formula; space group; case; method; formation energy before relaxation [eV]
Ba₃Mn₂Sb₂; Immm; neutral v_Ba center, Ba-rich; ML-r2SCAN meta-GGA; 2.47
V₂Be₅B₄; Fmmm; neutral Va_V center, V-rich; ML-r2SCAN meta-GGA; 3.74
titanium orthosilicate (TiSiO₄); I4₁md; neutral v_Si center, Si-rich; ML-r2SCAN meta-GGA; 16.1
Cs3PtH5; P4/mbm; neutral Pt vacancy, Pt-rich; ML-r2SCAN meta-GGA; 4.53